All values below are estimates from a machine-learned model of what the named method would give, not calculations or measurements. Some random noise has been added.

Method: ML-predicted r2SCAN; property: best-site segregation energy; structure: F at an interstitial site at the Ge(111) face beneath a layer of YIn3 (relaxed from COD 1539399) (remark: an idealized interface); value: -2.7 eV.
With exchange and correlation described by ML-predicted r2SCAN, the interfacial work of separation for the TiN(001)/Si2N2O(110) (sinoite structure) interface with 6.3 atoms/nm² of F (remark: not checked against measurements) is about 0.54 J/m².
The ML-predicted HSE06 data give the pair dissociation energy (energy needed to split the neutral pair into isolated neutral defects) for SiC (P63mc) with a single O atom replacing C sitting right next to the O-on-C substitution as about 0.99 eV.
System: the nearest-neighbour configuration of the Nb_i defect and a single vanadium atom replacing Al in zinc-blende AlAs; functional: ML-predicted HSE06; neutral-pair binding energy (positive when the pair is more stable than its separate neutral parts): 2.2 eV.
Estimated separation energy per unit area (after relaxation, impurity kept on the side that minimizes the energy) for the Sn(100)/B-ended HfB2(0001) (aluminium diboride structure) boundary decorated with F at a coverage of 1/3 ML (remark: not checked against measurements) (ML-predicted r2SCAN): 1.2 J/m2.
Modelling substitutional Mg on the Si site at the interface of Si(001) with an overlayer of V2B3 (remark: an idealized interface) with ML-predicted r2SCAN, one finds that the dopant segregation energy (best interface site relative to the semiconductor interior, negative if the interface is preferred) is -3.28 eV.
For a film of Cd(0001) on SiC(110) (zinc blende structure) with Zr at a dose of 1.2e15 cm^-2 at the interface (remark: not checked against measurements), ML-predicted r2SCAN gives the relaxed separation work as 2.0 J/m².
Applied to the N-on-Si substitution sitting between the amorphous Hf2La2O7 film and the Si(001) surface (remark: an idealized interface; a learned potential made the glass), ML-predicted r2SCAN gives the best-site segregation energy (interface minus semiconductor interior) as -1.4 eV.
When Nb occupying one Ga site next to a vacancy on the As sublattice in In0.5Ga0.5As, with In and Ga in alternate (001) planes (the real alloy is mostly random) is treated with ML-predicted HSE06, the neutral-state binding energy is 0.8 eV.
In the ML-predicted HSE06 description of an interstitial Au atom and interstitial C side by side in germanium, the binding energy (drop in energy from two distant neutral defects to one neutral pair) is 1.3 eV.
What does ML-predicted r2SCAN give for the interfacial work of separation (both surfaces relaxed, impurity retained by the one that binds it more strongly) of Pt(001) in contact with thortveitite-type Y2Si2O7(110) across an interface containing F at a coverage of 0.60 ML (remark: not checked against measurements)? 0.9 J/m².
Within ML-predicted r2SCAN+rVV10, the relaxed work of adhesion for In(101) deposited over 0.33 ML of B on VSi-ended A15-type V3Si(001) (remark: this method has passed no lab check, and failed one on pairs that react) comes to 2.1 J/m2.
The short answer is that the ML-predicted r2SCAN work of separation (relaxed, with the impurity staying on whichever surface gives the lower energy) for a layer of Tl(0001) on a substrate of Ti2N(110) (anti-rutile structure) with 11.4 atoms/nm² of Ti sandwiched between them (remark: not checked against measurements) is about 2.26 J/m².
The entry for a defect pair in SiGe with N substituting for Si next to an extra Al atom between lattice sites records the ML-predicted HSE06 binding energy (separated minus paired, all defects neutral) as 3.15 eV.
For tungsten carbide-type MoC(10-11) covered first with 6.6e14 atoms/cm² of H and then with K(110) (remark: this method has passed no lab check, and failed one on pairs that react), we find the ML-predicted r2SCAN+rVV10 relaxed separation work to be about 0.94 J/m2.
The table lists the ML-predicted r2SCAN relaxed interfacial work of separation for Ir(111) in contact with Ta2O5(111) (B-type pentoxide structure) across an interface containing N at 2.0 atoms per nm² (remark: not checked against measurements) as 0.51 J/m2.
What does ML-predicted r2SCAN give for the relaxed work of separation (cost per unit area of detaching the film, with the impurity on the more favourable face) of MgWO4(-111) (wolframite structure) coated with Re(0001), with 4.5e14 S atoms per square centimetre at the boundary (remark: not checked against measurements)? about 0.02 J/m2.
ML-predicted HSE06 pair binding strength (energy by which the neutral pair lies below its separate neutral constituents) for an extra Sc atom between lattice sites as a nearest neighbour of an extra Na atom between lattice sites in SiO2 (P3221): 0.4 eV.
